Machine-learning estimates, not calculations

Calculations on one Be atom in place of a host In atom paired with the Zn-on-In substitution at nearest-neighbour distance in bixbyite In2O3 with ML-estimated HSE06 yield a binding energy of the pair in charge state -2 of -0.28 eV. With surrogate r2SCAN, we obtain for sodium migration by the vacancy mechanism in AlN in P63mc (wurtzite, on Al's site, paired with a vacancy of Al, charge -5) a migration barrier of 2.53 eV. With ML-estimated HSE06, we obtain for Au on Si's site next to Sb on C's site in 4H-SiC a complex binding energy for total charge +2 of 1.24 eV. Calculations on a nearest-neighbor pair of a Sr interstitial and Ta on the Ti site in tetragonal SrTiO3 with ML-HSE06 yield a complex binding energy with E_F at the host's own trapped hole's level of -0.15 eV. With ML-predicted HSE06, we obtain for the first-neighbour pair formed by S occupying one As site and the Na-on-Ga substitution in cubic GaAs a binding energy (positive if they attract) (between neutral defects) of 2.27 eV. Calculations on a complex of Ge at a site normally held by Ga and Nb substituting for Ga at nearest-neighbour separation in wurtzite GaN with estimated HSE06 yield an energy gain upon Ge_Ga(+1) + Nb_Ga(+2) → Ge_Ga–Nb_Ga(+3) of -0.88 eV. Calculations on beryllium substituting for hafnium paired with a tungsten atom occupying a hafnium site in o-HfO2 in Pca21 with estimated HSE06 (remark: shallow levels aren't counted) yield a ε(0/-1) above the valence band maximum of 3.52 eV. With ML-HSE06, we obtain for Ti on Al's site next to interstitial Cu in α-Al2O3 (remark: shallow levels aren't counted) a ε(+2/+1) referenced to the valence band edge of 3.56 eV. Calculations on vacancy-assisted S on O sites (with V_O) in the +2 charge state in ZrO2 in P42/nmc (tetragonal) with ML-r2SCAN yield a diffusion barrier of 1.53 eV. Calculations on an extra Mn atom between lattice sites and Nb substituting for Ga on neighbouring sites in β-Ga2O3 in C2/m with ML-predicted HSE06 yield a binding energy of the +3 complex of -0.63 eV. Calculations on diffusing In interstitials [+1] in TiO2 in I41/amd (anatase) with surrogate r2SCAN yield a long-range migration barrier of 0.92 eV. Calculations on vacancy-assisted Zr on Zn sites (with V_Zn) in the 0 charge state in ZnO (wurtzite) with ML-estimated r2SCAN yield a migration barrier of 1.46 eV. With estimated HSE06, we obtain for Cl on O's site next to S on O's site in bixbyite Y2O3 (remark: shallow levels aren't counted) a ε(0/-1) referenced to the valence band edge of 5.25 eV. With estimated r2SCAN, we obtain for interstitial Ni diffusion in BAs in F-43m (zinc-blende, charge +1) an activation energy for migration of 1.04 eV. With surrogate HSE06, we obtain for a nearest-neighbor pair of an extra, interstitial F atom and an Al_Mg substitution in MgO in Fm-3m a binding energy for all-neutral constituents of 5.98 eV. With estimated HSE06, we obtain for a nearest-neighbor pair of interstitial manganese and substitutional tungsten on the hafnium sublattice in HfZrO4 in Pc (an ordered alloy) a defect-pair binding energy for W_Hf(+2) + Mn_i(+3) → W_Hf–Mn_i(+5) of -0.31 eV. Calculations on the Sn_Si-Sn_Si pair in α-quartz SiO2 with estimated HSE06 yield a stabilization energy of the pair in Sn_Si(-1) + Sn_Si(0) → Sn_Si–Sn_Si(-1) of 0.13 eV. With surrogate HSE06, we obtain for a nearest-neighbor pair of Ta on the Si site and a K atom occupying a Si site in HfSiO4 in I41/amd a binding energy (positive if they attract) (K_Si(-3) + Ta_Si(0) → K_Si–Ta_Si(-3)) of 0.31 eV. Calculations on interstitial Ta atoms with charge +2 in Cu2O in Pn-3m (cuprite) with ML-HSE06 yield a long-range migration barrier of 0.76 eV. Calculations on the -2 state of vacancy-assisted Si on Ge sites (with V_Ge) in Ge (diamond-cubic) with ML-r2SCAN yield a migration barrier of 1.18 eV. With ML-estimated HSE06, we obtain for interstitial K next to interstitial Li in cubic ZnTe (remark: shallow levels aren't counted) a ε(+2/0) referenced to the valence band edge of 2.19 eV. With ML-HSE06, we obtain for the P_O-Se_N complex in sinoite (Si2N2O) (remark: shallow levels aren't counted) a +1/0 charge-state transition energy above the VBM of 1.95 eV. Calculations on Si on B's site next to interstitial Na in h-BN with surrogate HSE06 yield a charge-conserving binding energy for Si_B(-1) + Na_i(+1) → Si_B–Na_i(0) of 2.11 eV. Calculations on a Cl atom at an interstitial site beside N at an O site in alpha-quartz GeO2 with surrogate HSE06 yield a stabilization energy of the pair in N_O(+1) + Cl_i(+1) → N_O–Cl_i(+2) of 0.4 eV. With surrogate HSE06, we obtain for O at a site normally held by As next to F at an interstitial site in CuAu-I ordered InGaAs2 in P-4m2 (an ordered alloy) a binding energy when E_F lies at mid-gap of 1.13 eV. Calculations on a Sc_W substitution next to an O atom at an interstitial site in 2H-WSe2 with surrogate HSE06 yield a binding energy (positive if they attract) (between neutral defects) of 0.78 eV. With ML-predicted HSE06, we obtain for substitutional In on the Si site with one Si atom in place of a host N atom as its nearest neighbour in β-Si3N4 a binding energy (positive if they attract) (Fermi level at mid-gap) of 0.75 eV. With ML-HSE06, we obtain for Ge at an Al site next to a V_O vacancy in rhombohedral LaAlO3 in R-3c (remark: shallow levels aren't counted) a transition level above valence band (+3/+1) of 3.04 eV.